# A fitted model's guesses for known or invented materials (not simulated directly)

With ML-r2SCAN+rVV10, we obtain for melt-quenched amorphous Al0.92Sc0.08O0.6N0.6 (remark: a learned potential made the glass) a density (d) of 3.13 g/cm³. Calculations on Si0.875Sn0.125/Si0.25Ge0.75 on Ge(110) with ML-HSE06 + spin-orbit coupling (remark: this method failed a lab check) yield a valence band offset E_v(Si0.875Sn0.125) − E_v(Si0.25Ge0.75) of -0.25 eV. Calculations on amorphous Si79Ca21 oxide with an ML model of a learned potential yield a mass per unit volume of 2.46 g/cm³. Calculations on paired As-on-La and La-on-As antisites in orthorhombic LaAsS in Pnma (charge: 0) with ML-r2SCAN yield a formation energy of a close antisite pair of 4.94 eV. Calculations on tetragonal Al3Ca5F in I4/mcm with ML-HSE06 yield an estimated E_g of 0.00 eV. Calculations on trigonal MnCeI6 in P-31m with ML-r2SCAN+U+rVV10 yield an effective hole mass of 1.92 m0. Calculations on single-layer h-BN/TaC (100) with ML-r2SCAN+rVV10 with HSE06 band edges (remark: this method failed a lab check) yield a φ_Bn of 2.00 eV. Calculations on monoclinic Sc2Ge2Se5 in P21/c with ML-r2SCAN+rVV10 yield a m_e* of 0.68 m0. Calculations on melt-quenched amorphous 38.9Al2O3–61.1GeO2 (mol%) with ML-r2SCAN+rVV10 (remark: a learned potential made the glass) yield a ΔE_form of -2.49 eV per atom. Calculations on orthorhombic Ni2Sc6Ge in Immm with ML-r2SCAN yield an average linear thermal expansion coefficient at 300 K of 11.8 10⁻⁶/K. Calculations on a V2B3/GaN (0001) Schottky contact with ML-r2SCAN with HSE06 band edges (remark: this method failed a lab check) yield a φ_Bn of 1.09 eV. With ML-r2SCAN+rVV10 with HSE06 band edges, we obtain for a boron monovacancy in monoclinic B2TeS2 in Cc (remark: further charges may be stable) a trap level E_t − E_v (0/-) of 0.67 eV. With ML-r2SCAN, we obtain for a (10-10) slab of hexagonal GaPdLa in P63/mmc a WF of 3.39 eV. Calculations on an Y5Si3/Ge (110) Schottky contact with ML-r2SCAN yield an interfacial energy of -0.68 J/m^2. With ML-r2SCAN+rVV10, we obtain for CrSb (0001) [P63/mmc] covered by Pd7Se4 (110) [P21212] (remark: this method failed a lab check) a work of separation of 2.79 J/m^2. Calculations on BaPd4B in Cc with ML-r2SCAN yield a bulk modulus K of 105 GPa.